# A fitted model's guesses (not first-principles results)

Compound, Space group, Method, Compression modulus [GPa]
Be₂BCN, #59, ML-r²SCAN, 202